{"formula": "MgPNS2", "sg": "Pna2_1", "case": "S self-interstitial (S(i)), under the most favorable growth conditions for the defect", "xc": "ML-r²SCAN with HSE06 band edges", "remark": "further charges may be stable", "E_form (E_F at midgap) [eV]": 1.68}
{"formula": "ordered Rb0.5Li0.5NO3", "sg": "Pc", "case": "missing Li atom (VLi)", "xc": "an ML model of the study of a defect (r²SCAN, against HSE06's band edges, with one trapped carrier's self-interaction removed)", "remark": "further charges may be stable", "ΔE_f of the defect at midgap under optimal growth conditions for its formation [eV]": 0.53}
{"formula": "AlSiOC", "sg": "Pmc2_1", "case": "vanadium dopant on an Al site", "xc": "an ML model of the study of a defect (r²SCAN, against HSE06's band edges)", "remark": "further charges may be stable", "ΔE_f of the defect at midgap under optimal growth conditions for its formation [eV]": 1.89}
{"formula": "mercury sulfide (HgS)", "sg": "P3_221", "case": "Sr dopant on a Hg site (SrHg), under the most favorable growth conditions for the defect", "xc": "ML-r²SCAN+rVV10 with HSE06 band edges", "remark": "further charges may be stable", "E_form (E_F at midgap) [eV]": 0.93}
{"formula": "cadmium beryllium selenide (CdBe2Se3)", "sg": "Fdd2", "case": "Pd interstitial (Pd(i))", "xc": "an ML model of the study of a defect (r²SCAN, against HSE06's band edges)", "remark": "further charges may be stable", "ΔE_f of the defect at midgap under optimal growth conditions for its formation [eV]": 1.94}
{"formula": "iron titanium germanide (Fe2TiGe)", "sg": "Fm-3m", "case": "missing Ge atom (VGe), under the most favorable growth conditions for the defect", "xc": "ML-r²SCAN with HSE06 band edges", "remark": "further charges may be stable", "E_form (E_F at midgap) [eV]": 2.92}
{"formula": "Bi2O2(SO4)", "sg": "C2/c", "case": "B interstitial (B(i))", "xc": "an ML model of the study of a defect (r²SCAN, against HSE06's band edges)", "remark": "further charges may be stable", "ΔE_f of the defect at midgap under optimal growth conditions for its formation [eV]": 2.47}
{"formula": "Ca2Ge7O16", "sg": "P-4b2", "case": "Ge vacancy", "xc": "an ML model of the study of a defect (r²SCAN, against HSE06's band edges)", "remark": "further charges may be stable", "ΔE_f of the defect at midgap under optimal growth conditions for its formation [eV]": 5.08}
{"formula": "Mg8Ga5N10I", "sg": "Imma", "case": "antisite N on the Ga sublattice (NGa), under the most favorable growth conditions for the defect", "xc": "ML-r²SCAN with HSE06 band edges", "remark": "further charges may be stable", "E_form (E_F at midgap) [eV]": 5.91}
{"formula": "FeOCl", "sg": "P4/nmm", "case": "S dopant on a Cl site (SCl), under the most favorable growth conditions for the defect", "xc": "ML-r²SCAN+rVV10 with HSE06 band edges", "remark": "further charges may be stable", "E_form (E_F at midgap) [eV]": 1.53}
{"formula": "SrMgF4", "sg": "Cmc21", "case": "interstitial H, in the growth that favours it most", "xc": "ML-r²SCAN with HSE06 band edges", "remark": "further charges may be stable", "E_form (E_F at midgap) [eV]": 0.96}
{"formula": "magnesium cadmium sulfide (Mg5CdS6)", "sg": "C2/m", "case": "N dopant on a S site (NS), under the most favorable growth conditions for the defect", "xc": "ML-r²SCAN with HSE06 band edges", "remark": "further charges may be stable", "E_form (E_F at midgap) [eV]": 2.19}
{"formula": "Tl2Te3", "sg": "Cmc21", "case": "Tl vacancy, in the growth that favours it most", "xc": "ML-r²SCAN+rVV10 with HSE06 band edges", "remark": "further charges may be stable", "E_form (E_F at midgap) [eV]": 0.23}
{"formula": "thulium hafnium oxide (Tm2Hf2O7)", "sg": "Fd-3m", "case": "missing O atom (VO), under the most favorable growth conditions for the defect", "xc": "ML-r²SCAN with HSE06 band edges", "remark": "further charges may be stable", "E_form (E_F at midgap) [eV]": -1.42}
{"formula": "Cd4Al6MoO16", "sg": "I-43m", "case": "Cl on O's site, in the growth that favours it most", "xc": "ML-r²SCAN with HSE06 band edges", "remark": "further charges may be stable", "E_form (E_F at midgap) [eV]": 0.56}
{"formula": "Ca4Al2Si2O11", "sg": "C2", "case": "Mg dopant on an Al site (MgAl), under the most favorable growth conditions for the defect", "xc": "ML-r²SCAN with HSE06 band edges", "remark": "further charges may be stable", "E_form (E_F at midgap) [eV]": -0.65}
{"formula": "ordered Cd0.25Zn0.75S", "sg": "P-43m", "case": "Cr dopant on a Zn site (CrZn), under the most favorable growth conditions for the defect", "xc": "ML-r²SCAN with HSE06 band edges", "remark": "further charges may be stable", "E_form (E_F at midgap) [eV]": 0.84}
{"formula": "ordered In0.5Al0.5P", "sg": "P-4m2", "case": "O dopant on a P site (OP)", "xc": "an ML model of the study of a defect (r²SCAN, against HSE06's band edges)", "remark": "further charges may be stable", "ΔE_f of the defect at midgap under optimal growth conditions for its formation [eV]": 2.65}
{"formula": "Mg2B24C", "sg": "P-4n2", "case": "Si on C's site, in the growth that favours it most", "xc": "ML-r²SCAN with HSE06 band edges", "remark": "further charges may be stable", "E_form (E_F at midgap) [eV]": 2.32}
{"formula": "ordered CdTe0.875S0.125", "sg": "F-43m", "case": "missing Cd atom (VCd), under the most favorable growth conditions for the defect", "xc": "ML-r²SCAN+rVV10 with HSE06 band edges", "remark": "further charges may be stable", "E_form (E_F at midgap) [eV]": 1.32}
{"formula": "Ba2B4Se13", "sg": "P2_1/c", "case": "N dopant on a Se site (NSe), under the most favorable growth conditions for the defect", "xc": "ML-r²SCAN with HSE06 band edges", "remark": "further charges may be stable", "E_form (E_F at midgap) [eV]": 2.72}
{"formula": "ordered ZnTe0.5Se0.5", "sg": "R3m", "case": "Ge dopant on a Se site (GeSe)", "xc": "an ML model of the study of a defect (r²SCAN+rVV10, against HSE06's band edges, with one trapped carrier's self-interaction removed)", "remark": "further charges may be stable", "ΔE_f of the defect at midgap under optimal growth conditions for its formation [eV]": 1.69}
{"formula": "BiAsO4", "sg": "I4_1/amd", "case": "Pr dopant on a Bi site (PrBi), under the most favorable growth conditions for the defect", "xc": "ML-r²SCAN with HSE06 band edges", "remark": "further charges may be stable", "E_form (E_F at midgap) [eV]": -0.03}
{"formula": "ScSbO4", "sg": "Cmcm", "case": "antisite Sb on the Sc sublattice (SbSc), under the most favorable growth conditions for the defect", "xc": "ML-r²SCAN with HSE06 band edges", "remark": "further charges may be stable", "E_form (E_F at midgap) [eV]": -0.36}
{"formula": "PdCO3", "sg": "P-3m1", "case": "O vacancy, in the growth that favours it most", "xc": "ML-r²SCAN with HSE06 band edges", "remark": "further charges may be stable", "E_form (E_F at midgap) [eV]": 2.17}
{"formula": "TiO(SO4)", "sg": "Pnma", "case": "N dopant on an O site (NO), under the most favorable growth conditions for the defect", "xc": "ML-r²SCAN with HSE06 band edges", "remark": "further charges may be stable", "E_form (E_F at midgap) [eV]": 3.52}
{"formula": "magnesium ruthenium hydride (Mg3RuH8)", "sg": "P-3m1", "case": "Li dopant on a Mg site (LiMg)", "xc": "an ML model of the study of a defect (r²SCAN+rVV10, against HSE06's band edges)", "remark": "further charges may be stable", "ΔE_f of the defect at midgap under optimal growth conditions for its formation [eV]": 1.00}
{"formula": "barium molybdenum oxide (BaMo3O10)", "sg": "P2_1/c", "case": "Zn dopant on an O site (ZnO), under the most favorable growth conditions for the defect", "xc": "ML-r²SCAN with HSE06 band edges", "remark": "further charges may be stable", "E_form (E_F at midgap) [eV]": 0.89}
{"formula": "CaZnSi2O6", "sg": "C2/c", "case": "Y dopant on a Ca site (YCa), under the most favorable growth conditions for the defect", "xc": "ML-r²SCAN with HSE06 band edges", "remark": "further charges may be stable", "E_form (E_F at midgap) [eV]": -0.04}
{"formula": "AlSiSe3", "sg": "P-31m", "case": "S dopant on a Se site (SSe), under the most favorable growth conditions for the defect", "xc": "ML-r²SCAN+rVV10 with HSE06 band edges", "remark": "further charges may be stable", "E_form (E_F at midgap) [eV]": 0.10}
{"formula": "bismuth magnesium sulfide (Bi2MgS4)", "sg": "C2/m", "case": "Na dopant on a Bi site (NaBi)", "xc": "an ML model of the study of a defect (r²SCAN+rVV10, against HSE06's band edges)", "remark": "further charges may be stable", "ΔE_f of the defect at midgap under optimal growth conditions for its formation [eV]": 0.47}
{"formula": "SbInO3", "sg": "R32", "case": "missing O atom (VO), under the most favorable growth conditions for the defect", "xc": "ML-r²SCAN with HSE06 band edges", "remark": "further charges may be stable", "E_form (E_F at midgap) [eV]": 1.44}